These calculated values have been blurred a little, so none is exact

- carbon (Fd-3m, No. 227), germanium-carbon pair (Ge_{C}–C_{i}): approximate HSE06 hybrid DFT E_b (Ge_{C}× + C_{i}× ⇌ (Ge_{C}–C_{i})×, positive = bound) 0.87 eV
- zinc-blende SiGe, arsenic-vacancy pair (As_{Si}–Va_{Si}), ordered arrangement of the alloy atoms: approximate HSE06 hybrid DFT (remark: As_Si–v_Si(+1) can rearrange into a lower defect) E_b (As_{Si}• + Va_{Si}× ⇌ (As_{Si}–Va_{Si})•, positive = bound) 0.15 eV
- monoclinic gallia, molybdenum-on-gallium substitution (Mo_{Ga}): approximate HSE06 hybrid DFT (0/+) defect level above the top of the valence band 3.56 eV
- zircon-type hafnium orthosilicate, migration of the potassium interstitial, charge state +1: approximate r2SCAN meta-GGA migration barrier height along [0 0 1] 0.05 eV
- wurtzite ZnO (P63mc), N on O's site next to interstitial H: approximate HSE06 hybrid DFT E_b (E_F at the CBM, positive = bound) 1.59 eV
- α-aluminium oxide (R-3c, No. 167), gallium-hafnium pair (Ga_{Al}–Hf_{Al}): approximate HSE06 hybrid DFT (remark: some electrons of Ga_Al–Hf_Al(-3) may be the host's own) (3-/-) defect level above the top of the valence band 7.86 eV
- rutile stannic oxide, migration of the chlorine interstitial, charge state +1: approximate r2SCAN meta-GGA migration barrier height along [0 0 1] 0.26 eV
- 2H-tungsten(IV) selenide, molybdenum-phosphorus pair (Mo_{W}–P_{Se}): approximate HSE06 hybrid DFT E_b (E_F at midgap, positive = bound) -0.34 eV
- gallium(III) nitride, sulfur-nitrogen pair (S_{N}–N_{i}): approximate HSE06 hybrid DFT (remark: the host may rearrange around S_N–N_i(+2)) E_b (S_{N}• + N_{i}• ⇌ (S_{N}–N_{i})••, positive = bound) -2.14 eV
- ferroelectric orthorhombic hafnium dioxide, scandium-tantalum pair (Sc_{Hf}–Ta_{Hf}): approximate HSE06 hybrid DFT (2-/-) defect level above the top of the valence band 6.04 eV
- zinc-blende GaAs (F-43m), S on As's site next to Te on As's site: approximate HSE06 hybrid DFT (remark: the host may rearrange around S_As–Te_As(0)) E_b (S_{As}• + Te_{As}• + 2 e⁻ ⇌ (S_{As}–Te_{As})×, positive = bound) 0.15 eV
- indium gallium zinc oxide (P2/m, No. 10), magnesium-vacancy pair (Mg_{Zn}–Va_{Ga}), ordered arrangement of the alloy atoms: approximate HSE06 hybrid DFT (remark: v_Ga can rearrange into a lower defect) E_b (Mg_{Zn}× + Va_{Ga}′′′ ⇌ (Mg_{Zn}–Va_{Ga})′′′, positive = bound) 0.32 eV
- Cu (Fm-3m), Cr migration by the vacancy mechanism, fcc, on Cu's site, paired with a vacancy of Cu: approximate r2SCAN meta-GGA three-dimensional migration energy 0.27 eV
- 3C-carborundum, migration of the molybdenum interstitial, charge state 0: approximate r2SCAN meta-GGA three-dimensional migration energy 1.95 eV
- 2H-molybdenum(IV) sulfide (P63/mmc, No. 194), carbon-oxygen pair (C_{S}–O_{S}): approximate HSE06 hybrid DFT (remark: C_S–O_S(0) has its parts in two layers) E_b (C_{S}× + O_{S}× ⇌ (C_{S}–O_{S})×, positive = bound) -0.34 eV
- elemental silicon, migration of the tin interstitial, charge state +2: approximate HSE06 hybrid DFT three-dimensional migration energy 1.23 eV